| crystal | symmetry | case | functional | remark | result |
|---|---|---|---|---|---|
| CeRbSSe | R3m | Rb-site Mn, optimal growth conditions for forming the defect | ML-r2SCAN+rVV10 with HSE06 band edges | further charges may be stable | formation energy with Fermi level in mid gap 1.19 eV |
| Bi$_{4}$Se$_{9}$Y$_{2}$ | P3 | Y-site Mg, optimal growth conditions for forming the defect | ML-r2SCAN with HSE06 band edges | further charges may be stable | formation energy with Fermi level in mid gap 0.02 eV |
| AgIn$_{3}$P$_{2}$Se$_{2}$ | P-4m2 | In-site Pd, optimal growth conditions for forming the defect | ML-r2SCAN+rVV10 with HSE06 band edges | further charges may be stable | formation energy with Fermi level in mid gap 2.58 eV |
| O$_{8}$SiZr$_{3}$ | I-42m | O interstitial, optimal growth conditions for forming the defect | ML-r2SCAN with HSE06 band edges | further charges may be stable | formation energy with Fermi level in mid gap 2.55 eV |
| SeZn | P3$_{2}$21 | Se-site F, optimal growth conditions for forming the defect | ML-r2SCAN+rVV10 with HSE06 band edges | further charges may be stable | formation energy with Fermi level in mid gap 1.03 eV |
| P$_{2}$Si | Pbam | P-site Al, optimal growth conditions for forming the defect | ML-r2SCAN+rVV10 with HSE06 band edges | further charges may be stable | formation energy with Fermi level in mid gap 2.21 eV |
| ordered In$_{0.5}$Ga$_{0.5}$Sb | P-4m2 | In-site Zn | an ML model of the study of a defect (r2SCAN+rVV10, against HSE06's band edges) | further charges may be stable | defect's formation energy in mid-gap, under the growth that favours it 0.01 eV |
| O$_{25}$Ta$_{9}$V | I-4 | H interstitial defect, optimal growth conditions for forming the defect | ML-r2SCAN with HSE06 band edges | further charges may be stable | formation energy with Fermi level in mid gap -0.42 eV |
| A-type Nd$_{2}$O$_{3}$ | - | H interstitial defect, optimal growth conditions for forming the defect | ML-r2SCAN with HSE06 band edges | further charges may be stable | formation energy with Fermi level in mid gap 1.18 eV |
| LaO$_{5}$Tc | P2$_{1}$/c | vacancy on the O sublattice, optimal growth conditions for forming the defect | ML-r2SCAN with HSE06 band edges | further charges may be stable | formation energy with Fermi level in mid gap -0.03 eV |
| BaF$_{5}$Sc | Immm | vacancy on the F sublattice, optimal growth conditions for forming the defect | ML-r2SCAN with HSE06 band edges | further charges may be stable | formation energy with Fermi level in mid gap -2.13 eV |
| AuInTe$_{2}$ | I-42m | vacancy on the Au sublattice, optimal growth conditions for forming the defect | ML-r2SCAN with HSE06 band edges | further charges may be stable | formation energy with Fermi level in mid gap 0.24 eV |
| LaRhO3 | Pnma | Sn on O's site, in the growth that favours it most | ML-r2SCAN with HSE06 band edges | further charges may be stable | formation energy with Fermi level in mid gap 5.64 eV |
| AlCa$_{3}$N$_{3}$ | P2$_{1}$/c | Ca-site Y, optimal growth conditions for forming the defect | ML-r2SCAN with HSE06 band edges | further charges may be stable | formation energy with Fermi level in mid gap 0.24 eV |
| InNa$_{3}$Se$_{6}$Tm$_{2}$ | C2/m | Na-site Mg, optimal growth conditions for forming the defect | ML-r2SCAN+rVV10 with HSE06 band edges | further charges may be stable | formation energy with Fermi level in mid gap 0.07 eV |
| Bi$_{2}$O$_{9}$Ti$_{3}$ | P2$_{1}$ | Bi antisite on the Ti site, optimal growth conditions for forming the defect | ML-r2SCAN with HSE06 band edges | further charges may be stable | formation energy with Fermi level in mid gap 1.24 eV |
| BiGaIn$_{2}$S$_{6}$ | P2$_{1}$/m | Ga-site Cr, optimal growth conditions for forming the defect | ML-r2SCAN+rVV10 with HSE06 band edges | further charges may be stable | formation energy with Fermi level in mid gap 1.21 eV |
| γ-NOTa | - | Ta-site Co, optimal growth conditions for forming the defect | ML-r2SCAN with HSE06 band edges | further charges may be stable | formation energy with Fermi level in mid gap 5.41 eV |
| GeSe$_{2}$ | P4$_{2}$/nmc | Se-site Te, optimal growth conditions for forming the defect | ML-r2SCAN+rVV10 with HSE06 band edges | further charges may be stable | formation energy with Fermi level in mid gap 0.25 eV |
| La$_{2}$O$_{4}$Sr | Cmcm | vacancy on the O sublattice, optimal growth conditions for forming the defect | ML-r2SCAN with HSE06 band edges | further charges may be stable | formation energy with Fermi level in mid gap -1.93 eV |
| Ca$_{3}$PbS$_{4}$ | I-43m | S-site P | an ML model of the study of a defect (r2SCAN, against HSE06's band edges, with one trapped carrier's self-interaction removed) | further charges may be stable | defect's formation energy in mid-gap, under the growth that favours it 0.70 eV |
| AlBGaN$_{3}$ | Cc | B antisite on the Ga site, optimal growth conditions for forming the defect | ML-r2SCAN with HSE06 band edges | further charges may be stable | formation energy with Fermi level in mid gap 1.37 eV |
| eulytite-type Bi$_{4}$Ge$_{3}$O$_{12}$ | - | Bi-site Pm, optimal growth conditions for forming the defect | ML-r2SCAN with HSE06 band edges | further charges may be stable | formation energy with Fermi level in mid gap 0.35 eV |
| O$_{4}$Sr$_{2}$Ti | I4/mmm | Ti-site vanadium | an ML model of the study of a defect (r2SCAN, against HSE06's band edges) | further charges may be stable | defect's formation energy in mid-gap, under the growth that favours it -0.70 eV |